Machine-learning estimates, not calculations

formula  functional  remark  work of separation W_sep [J m⁻²]
hexagonal Ti₂AlC(0001)/cubic Rb₂O(111)  surrogate r2SCAN+rVV10  this method failed a lab check: work of separation  0.39
tetragonal TiAl₃(101)/tetragonal LuVO₄(110)  surrogate r2SCAN+rVV10  this method failed a lab check: work of separation  1.92
FeB-type ZrGe(001)/trigonal La₂O₃(0001)  surrogate r2SCAN+rVV10  this method failed a lab check: work of separation  1.66
I41md NbP(001) on Aea2 Si2CN4(100)  surrogate r2SCAN+rVV10  this method failed a lab check: work of separation  2.82
δ-Ni₂Si(001)/hexagonal MoS₂(0001)  surrogate r2SCAN+rVV10  this method failed a lab check: work of separation  0.99
orthorhombic Co₂Si(001)/L10 NbIr(101)  surrogate r2SCAN+rVV10  -  4.53
Cr(110)/TiO₂(101) (rutile structure) stack  surrogate r2SCAN+rVV10  this method failed a lab check: a work of adhesion's change between two substrates  2.21
P63/mmc Mg(0001) on C2/m NbAs2(20-1)  surrogate r2SCAN+rVV10  -  1.85
cubic ZnS(100)/tetragonal AlInAs₂(001) [zincblende (100)]  surrogate r2SCAN+rVV10  -  0.79
cubic LaTe(100)/tetragonal Zr₃GeO₈(001)  surrogate r2SCAN+rVV10  this method failed a lab check: work of separation  1.63
R-3c LaCuO3(10-14) on Pm-3m CoGa(110)  surrogate r2SCAN+rVV10  -  2.28
I4/mmm Pa(110) on P63/mmc MnSb(10-10)  surrogate r2SCAN+rVV10  -  2.72
Cu(111) on KCl(001) (rock salt structure)  surrogate r2SCAN+rVV10  this method failed a lab check: a work of adhesion's change between two substrates  0.37
Zn(0001)/Li-terminated LiAlO₂(101) (γ-LiAlO2 structure) stack  surrogate r2SCAN+rVV10  this method failed a lab check: a work of adhesion's change between two substrates  0.6
Rh(001)/TiO₂(101) (rutile structure) stack  surrogate r2SCAN+rVV10  this method failed a lab check: a work of adhesion's change between two substrates  1.85
orthorhombic YGe(111)/antifluorite Rh₂P(111)  surrogate r2SCAN+rVV10  -  2.54